Crystal; Space group; Functional; Result
MgSiN2(010) [Pna2_1] on Cu2HgSiTe4(001) [I-42m]; -; ML-r2SCAN+rVV10 with HSE06 band edges; valence band lineup (film measured from the substrate) -1.83 eV
Sr2In3FeCl2F13; I4/mmm; ML-DFT-HSE06; estimated bandgap energy 2.52 eV